Estimates, from a fitted model

"Zr0.93Ti0.07CoSb","ML-estimated coefficient of thermal conductivity","16 W m⁻¹ K⁻¹"
"cubic perovskite potassium calcium trifluoride","ML-estimated coefficient of thermal conductivity","6.0 W m⁻¹ K⁻¹"